Q: What does ML-r²SCAN give for BaTa3Co3Ni4As5 [C2/m]?
A: The predicted band gap is 0.00 eV.

Task: estimate the ML-r2SCAN+rVV10 result for Fm-3m NdSe(100) on I4/mcm MgN3(001) (remark: this method failed a lab check).
Answer: separation work 1.05 J/m2

Q: What does ML-r2SCAN+rVV10 give for monolayer Bi₂Se₃ contacted by Ru(101̄0)?
A: The work of separation without relaxation is 4.36 J/m2.

Task: estimate the ML-r2SCAN+rVV10 result for InAs(110)/Cu(110), coincidence cell 2 (remark: this method failed a lab check).
Answer: separation work 1.81 J/m2